Machine-learning estimates, not calculations

C on O's site next to interstitial Li in HfO2 (Pca21) was studied in estimated HSE06 (remark: shallow levels aren't counted), where its transition level for +1/-1 relative to the VBM equals 2.91 eV.
Within ML-estimated HSE06, the Cl_C-Te_C complex in 4H-SiC (P63mc) (remark: shallow levels aren't counted) is found to have a transition level for 0/-1 relative to the VBM of 2.86 eV.
A nearest-neighbor pair of a vacancy on the aluminum site and the aluminum vacancy in theta-Al2O3 was studied in ML-HSE06 (remark: shallow levels aren't counted), where its ε(+1/0) referenced to the valence band edge equals 0.58 eV.